Surrogate-model predictions

surrogate HSE06 gives the C_Si-Ga_Si pair in β-Si3N4 a binding energy of the -1 complex of 0.22 eV.

ML-estimated r2SCAN gives Mo on the Ca site paired with a Ca vacancy with charge -2 in fluorite CaF2 a diffusion barrier of 2.34 eV.

ML-predicted HSE06 predicts that the C_Hf-Re_Hf pair in HfZrO4 (Pc) (an ordered alloy) (remark: shallow levels aren't counted) has a E(-6/-7) − E_VBM of 5.56 eV.

ML-HSE06 gives tungsten in place of one aluminum atom beside silicon on the aluminum site in α-Al2O3 a binding energy associated with Si_Al(+1) + W_Al(+3) → Si_Al–W_Al(+4) of -1.19 eV.

ML-estimated HSE06 gives the nearest-neighbour configuration of the Cu interstitial and interstitial Co in rhombohedral LaAlO3 a pair binding energy (Co_i(+3) + Cu_i(+2) → Co_i–Cu_i(+5)) of -0.7 eV.

ML-HSE06 predicts that an extra Cu atom between lattice sites with Se on the O sublattice as its nearest neighbour in α-quartz SiO2 has a reaction energy gain for Se_O(+1) + Cu_i(+1) → Se_O–Cu_i(+2) of 0.13 eV.

ML-predicted HSE06 predicts that the Be_Sn-F_O pair in rutile SnO2 (remark: shallow levels aren't counted) has a transition level for 0/-1 relative to the VBM of 1.05 eV.

ML-HSE06 predicts that P on O's site next to Zr on Hf's site in m-HfO2 (remark: shallow levels aren't counted) has a transition level above valence band (+3/+1) of 2.38 eV.

ML-estimated r2SCAN gives platinum migration by the interstitial mechanism in GeO2 (P42/mnm) (rutile, charge 0) a migration barrier of 0.68 eV.

estimated r2SCAN gives mobile interstitial Ti with charge 0 in AlN (P63mc) (wurtzite) a migration barrier of 1.87 eV.

ML-estimated HSE06 gives interstitial Mn atoms carrying total charge +3 in BAs (zinc-blende) a migration barrier of 2.13 eV.

ML-estimated HSE06 gives Se occupying one N site in the first coordination shell of a single Hf atom replacing Ga in wurtzite GaN a neutral complex dissociation energy of -0.72 eV.

estimated HSE06 gives a complex of a Co atom at an interstitial site and a Cr_i interstitial in silicon a binding energy for Co_i(0) + Cr_i(0) → Co_i–Cr_i(0) of 0.58 eV.

estimated r2SCAN gives Fe on Zr moving with a neighbouring V_Zr, q = -4 in monoclinic ZrO2 a hopping barrier for long-range diffusion of 2.4 eV.

ML-predicted HSE06 predicts that the Ga_Zr-W_Zr pair in zircon, ZrSiO4 has a fixed-charge binding energy for Ga_Zr(-1) + W_Zr(+1) → Ga_Zr–W_Zr(0) of 0.41 eV.

ML-estimated HSE06 gives Pd_int in the +2 charge state in wurtzite ZnO a migration barrier of 1.08 eV.

ML-predicted HSE06 predicts that substitutional O on the La site paired with Be at a site normally held by La at nearest-neighbour distance in A-La2O3 (remark: shallow levels aren't counted) has a ε(+2/+1) − E_V of 1.11 eV.

ML-HSE06 gives the In_Mo-H_i complex in bulk 2H-MoS2 (remark: shallow levels aren't counted) a CBM-referenced depth of ε(0/-1) of 1.41 eV.

ML-predicted HSE06 gives an extra, interstitial F atom beside Ga substituting for As in zinc-blende GaAs (remark: shallow levels aren't counted) a 0/-1 level, VBM-referenced of 0.39 eV.

ML-estimated r2SCAN predicts that Cr(i) carrying total charge +2 in TiO2 (I41/amd) (anatase) has a migration energy of 0.91 eV.

surrogate HSE06 gives a complex of an interstitial Li atom and the C_i defect at nearest-neighbour separation in 3C-SiC a binding energy for all-neutral constituents of 1.73 eV.

surrogate HSE06 gives Cd on the Ga site next to Zr on the Ga site in crystalline InGaZnO4, with Ga and Zn ordered in rows a binding energy, neutral complex from neutral partners of 2.87 eV.

ML-estimated HSE06 predicts that Cu at an interstitial site paired with the Cu_i defect at nearest-neighbour distance in cubic BN has a complex binding energy for total charge +1 of 0.94 eV.

ML-estimated HSE06 predicts that substitutional N on the S site adjacent to substitutional Ga on the W site in tungstenite (WS2) (P63/mmc) (remark: shallow levels aren't counted) has a -2/-3 level relative to the VBM of 1.08 eV.